Machine-learning estimates for possibly hypothetical materials (not simulated directly):

SrGaTaO<sub>5</sub> (C2/c) by ML-DFT (r2SCAN) => K/G 2.24
Cu<sub>3</sub>Zn(P<sub>2</sub>O<sub>7</sub>)<sub>2</sub> (P2<sub>1</sub>/c) by ML-DFT (r2SCAN) => K/G 1.95
MnCr<sub>2</sub>Te<sub>4</sub> (Cm) by ML-DFT (r2SCAN) => K/G 1.89
Na2MgZn5Co4Cu4Ni2 (Cmmm) by ML-DFT (r2SCAN) => K/G 2.18
LaInAl2O6 (Imm2) by ML-DFT (r2SCAN) => K/G 1.88
CaRu<sub>6</sub>P<sub>4</sub> (P-6m2) by ML-DFT (r2SCAN) => K/G 2.10
Hf<sub>9</sub>Zr<sub>3</sub>Zn<sub>9</sub>Fe<sub>16</sub> (Pnma) by ML-DFT (r2SCAN) => K/G 1.96
ordered Ba<sub>0.5</sub>Ca<sub>0.5</sub>HPO<sub>4</sub> (P2<sub>1</sub>/c) by ML-DFT (r2SCAN) => K/G 1.97